# Surrogate-model predictions for real and hypothetical materials (not calculations)

ML-HSE06+SOC run on junction between InGaAs (In content 87.5%) and Al0.6875Ga0.3125As0.25Sb0.75, (001) orientation, at the in-plane lattice constant of InAs (remark: this method failed a lab check) finished: hole barrier from the first layer into the second = -0.2 eV
ML-HSE06+SOC run on junction between CdS and InAlAs (In content 12.5%), (001) orientation, at the in-plane lattice constant of GaP (remark: this method failed a lab check) finished: hole barrier from the first layer into the second = -1.1 eV
ML-HSE06+SOC run on junction between InP and In0.25Al0.75As0.875Sb0.125, (001) orientation, at the in-plane lattice constant of In0.48Ga0.52As (remark: this method failed a lab check) finished: hole barrier from the first layer into the second = -0.2 eV
ML-HSE06+SOC run on AlAs0.4375Sb0.5625/In0.625Ga0.375As0.625Sb0.375 on In0.8125Al0.1875As(001) (remark: this method failed a lab check) finished: hole barrier from the first layer into the second = -0.4 eV
ML-HSE06+SOC run on junction between In0.75Ga0.25As0.75P0.25 and ZnTe, (110) orientation, at the in-plane lattice constant of InAs0.0625P0.9375 (remark: this method failed a lab check) finished: hole barrier from the first layer into the second = -0.1 eV
ML-HSE06+SOC run on junction between GaAs and AlAsSb (Sb content 31.25%), (001) orientation, at the in-plane lattice constant of GaP (remark: this method failed a lab check) finished: hole barrier from the first layer into the second = 0.0 eV
ML-HSE06+SOC run on In0.5Ga0.5P/In0.0625Al0.9375As on GaAs(001) (remark: this method failed a lab check) finished: hole barrier from the first layer into the second = 0.0 eV
ML-HSE06+SOC run on junction between AlGaSb (Al content 87.5%) and In0.625Al0.3125Ga0.0625As, (001) orientation, at the in-plane lattice constant of In0.125Al0.875Sb (remark: this method failed a lab check) finished: hole barrier from the first layer into the second = 0.2 eV
ML-HSE06+SOC run on junction between AlGaSb (Al content 68.75%) and MgS0.125Se0.75Te0.125, (001) orientation, at the in-plane lattice constant of Zn0.5Cd0.5Se (remark: this method failed a lab check) finished: hole barrier from the first layer into the second = 2.1 eV
ML-HSE06+SOC run on junction between InGaAs (In content 81.25%) and MgS, (001) orientation, at the in-plane lattice constant of InAs (remark: this method failed a lab check) finished: hole barrier from the first layer into the second = 2.0 eV
ML-HSE06+SOC run on junction between ZnSe and InAlSb (In content 6.25%), (001) orientation, at the in-plane lattice constant of GaAs (remark: this method failed a lab check) finished: hole barrier from the first layer into the second = -1.8 eV
ML-HSE06+SOC run on In0.75Al0.25As/Al0.1875Ga0.8125P0.0625Sb0.9375 on InAs0.9375Sb0.0625(001) (remark: this method failed a lab check) finished: hole barrier from the first layer into the second = -0.5 eV
ML-HSE06+SOC run on junction between In0.1875Ga0.8125As0.4375P0.5625 and In0.4375Al0.5Ga0.0625P, (001) orientation, at the in-plane lattice constant of GaAs (remark: this method failed a lab check) finished: hole barrier from the first layer into the second = 0.5 eV
ML-HSE06+SOC run on MgS0.3125Se0.6875/In0.375Al0.25Ga0.375As on Ge(110) (remark: this method failed a lab check) finished: hole barrier from the first layer into the second = -2.0 eV
ML-HSE06+SOC run on junction between AlGaSb (Al content 62.5%) and InP, (110) orientation, at the in-plane lattice constant of GaSb (remark: this method failed a lab check) finished: hole barrier from the first layer into the second = 0.6 eV
ML-HSE06+SOC run on junction between AlAs and InP, (110) orientation, at the in-plane lattice constant of GaAs (remark: this method failed a lab check) finished: hole barrier from the first layer into the second = -0.3 eV